A fitted model's guesses (not first-principles results).

Q: What does ML-r²SCAN give for tetragonal BaPdPtGe2 in I-4m2?
A: The E_f is -0.73 eV per atom.

Task: estimate the ML model of a learned potential result for a-Si0.58Al0.28Y0.14O1.66N0.09.
Answer: ρ 2.84 g/cm^3

Q: What does an ML model of a dielectric-dependent hybrid + SOC give for the interface of β-Y2O3 with β-(AlxGa1−x)2O3 (x = 0.125) on a (−201) β-Ga2O3 substrate (remark: this method failed a lab check)?
A: The CBO (β-Al0.25Ga1.75O3 − β-Y2O3) is -1.69 eV.

Q: What does ML-PBEsol give for the (010) face of orthorhombic ordered Hf1.5Ti1.5O in Pca2_1?
A: The WF is 3.67 eV.

Task: estimate the ML-r²SCAN+rVV10 result for Pb4H12I5N in C2/c.
Answer: estimated VBM–CBM gap 2.66 eV

Task: estimate the ML-r²SCAN+rVV10 with HSE06 band edges result for the interface between Na (110) and corundum-type Al2O3 (0001).
Answer: Schottky barrier height for electrons 3.02 eV

Task: estimate the ML-r²SCAN+D3 result for a-Sb29Te26Se45 (at.%) (remark: a learned potential made the glass).
Answer: estimated bandgap without tail states 1.00 eV

Q: What does ML-r²SCAN give for Ni66Pb13P21 amorphous alloy (at.%) (remark: a learned potential made the glass)?
A: The E_form is -0.23 eV per atom.

Q: What does ML-r²SCAN+rVV10 with HSE06 band edges give for F-43m GaAs(110) on I41/amd SrCu2O2(101)?
A: The VBO (GaAs − SrCu2O2) is 0.49 eV.

Q: What does ML-r²SCAN give for a neutral F vacancy in Sr3ThF10 in Cmcm (F-rich)?
A: The formation energy is 6.52 eV.

Q: What does ML-r²SCAN+rVV10 give for triclinic CuWCO6 in P1?
A: The estimated VBM–CBM gap is 1.06 eV.

Q: What does ML-r²SCAN with HSE06 band edges give for WNi4 on 3C-SiC(110) (remark: this method failed a lab check)?
A: The Schottky barrier height for electrons is 0.67 eV.